Machine-learning estimates for known or invented materials (not calculations)

Calculations on the VB(101)–Bi(0001) interface with ML-r²SCAN+rVV10 (remark: this method failed a lab check) yield a work of adhesion (limited to the metal's work of cohesion) of 0.61 J/m2.
Calculations on the Ca-terminated CaZrO₃(010)–Ga(010) interface with ML-r²SCAN+rVV10 (remark: this method failed a lab check) yield a work of adhesion (limited to the metal's work of cohesion) of 0.96 J/m2.
Calculations on the Sr₂TiO₄(001)–Zn(0001) interface with ML-r²SCAN+rVV10 (remark: this method failed a lab check) yield a work of adhesion (limited to the metal's work of cohesion) of 0.83 J/m2.
Calculations on AgMg(110) on TiO2-ended BaTiO3(001) (cubic perovskite structure) with ML-r²SCAN+rVV10 (remark: this method failed a lab check) yield a work of adhesion (limited to the metal's work of cohesion) of 1.44 J/m2.